Rough figures, taken from calculations and perturbed at random

formula & symmetry & system & functional & remark & result \\
\hline
HfO$_{2}$ & Pca2$_{1}$ & titanium–yttrium defect pair ($\mathrm{Ti_{Hf}}$–$\mathrm{Y_{Hf}}$) & approximate HSE06 & the host may rearrange around Ti_Hf–Y_Hf(+1) & transition level above valence band (+1/0) 0.35 eV \\
3C-SiC & F-43m & vacancy of C next to a vacancy of C & approximate HSE06 & - & transition level above valence band (+4/+3) 0.49 eV \\